Machine-learning estimates, not calculations

Crystal; Functional; W_sep [J m⁻²]
Pm-3m ZrRu(110) on Pm-3m MgAg(100); estimated r2SCAN+rVV10; 2.55